# Predictions of a model fitted to DFT for known or invented materials (not calculations)

ML-r2SCAN run on TcRe₃C₂ (P6̄m2) finished: bulk resistivity at room temperature = 12.6 uOhm cm
ML-r2SCAN run on InCd₂BiO₆ (R3), (101̄7) facet finished: ionisation energy = 6.38 eV
ML-r2SCAN run on IrNiTi₂ (Fm3̄m) finished: bare plasma frequency ω_pl = 4.26 eV
ML-r²SCAN with HSE06 band edges run on ScPd₃–O-terminated diamond(111) interface (remark: this method failed a lab check) finished: φ_Bn = 4.10 eV
ML-r²SCAN+rVV10 run on As₁₄H₁₃N₅O₂S (P1̄) finished: electron effective mass m* = 1.82 m_e
ML-r²SCAN+U+rVV10 run on VMn₂O₄ (C2) finished: estimated energy band gap = 0.69 eV
ML-HSE06 run on AuSiAs (C2), (301̄) facet, from the bulk band edges finished: ionisation energy = 5.24 eV
ML-r2SCAN run on CrGa₂Se₄ (Cm) finished: hole mass = 1.92 m_e
ML-r2SCAN run on Zn₈Ru (I4/mmm) finished: estimated energy band gap = 0.00 eV
ML-r²SCAN with HSE06 band edges run on ordered Ga₀.₂Al₀.₈P (Imm2), phosphorus-on-aluminum antisite, in the growth regime where the defect forms most readily (remark: further charges may be stable) finished: energy of defect formation with the Fermi level at the gap centre = 1.56 eV
ML-r2SCAN run on Au₅MoP₄ (Cmc2₁) finished: compression modulus = 115 GPa
ML-r2SCAN run on Sc3AlTa4O16 (C2/c) finished: modulus of elasticity in shear = 83 GPa
ML-HSE06 on a learned potential's paths run on ZnO (zinc monoxide) (Fm3̄m), zinc diffusion via vacancies, ion charge: 2, path: the easiest finished: migration energy barrier = 0.83 eV
ML-r²SCAN+rVV10 run on Cs₂Te₂ (Cmmm), (010) facet finished: ionisation energy = 2.89 eV
ML-r2SCAN run on HfMo₂Ge (Fm3̄m) finished: estimated energy band gap = 0.00 eV
ML-r2SCAN run on MgCa on amorphous Al2O3 (remark: a learned potential made the glass) finished: unrelaxed W_sep = 2.33 J/m²
ML-r²SCAN with HSE06's shift run on amorphous Mo81Si13B6 oxynitride with 47% N (remark: a learned potential made the glass; this method failed a lab check) finished: estimated Tauc gap energy E_T = 2.95 eV
ML-r2SCAN run on Ca₃Sr₂Si₇ (P6̄2m) (remark: without LO-TO splitting) finished: highest optical phonon frequency at Γ = 449 1/cm
ML-r²SCAN+rVV10 run on a-Ge₂₉.₃Zr₂.₃Ti₁.₇O₆₆.₇ (remark: a learned potential made the glass) finished: modulus of elasticity = 46.5 GPa
ML-r2SCAN run on a-Al₂O₃ with a Ga₃Zr overlayer, interfacial oxygen 2 nm⁻² (remark: a learned potential made the glass; this method failed a lab check) finished: effective workfunction Φ_eff = 4.27 eV
ML-r2SCAN run on a-HfSiO₄ with a largely disordered NiZr overlayer (remark: a learned potential made the glass) finished: unrelaxed W_sep = 2.91 J/m²
ML-HSE06 run on NiAg₆I₁₂ (R3̄) finished: estimated energy band gap = 0.00 eV
ML-r²SCAN with HSE06 band edges run on TiIr₃–O-terminated diamond(001) interface (remark: this method failed a lab check) finished: φ_Bn = 3.34 eV
ML-HSE06 run on KSc₃Se₂O₆F₆ (P3̄m1) finished: estimated energy band gap = 6.00 eV